Estimates for ideal, clean interfaces

Sr$_{3}$P$_{2}$O$_{8}$ (01$\bar{1}$2) grown on Ca$_{4}$P$_{2}$O (001) by surrogate r2SCAN+rVV10 -> work per unit area to separate the interface into two free surfaces 0.9 J/m^2